# Predictions of a model fitted to DFT for possibly hypothetical materials (not first-principles results)

With ML-r²SCAN, we obtain for Sc2ZnHfP4 (P2/m, No. 10) an interband ε2 (5 eV) of 10.

Calculations on Rb(GaH3)2Cl (C2/c, No. 15) with ML-r2SCAN + spin-orbit coupling yield a valence spin splitting coefficient α of 0.000 eV Å.

Calculations on MgCoIn (P42/mmc, No. 131) with ML-r²SCAN yield a resistivity times mean free path along worst axis of 118 ×10⁻¹⁶ Ω m².

Calculations on Tl2AgVCl6 (C2/m) with ML-r2SCAN+U+rVV10 yield an electron density of states mass of 7 m_e.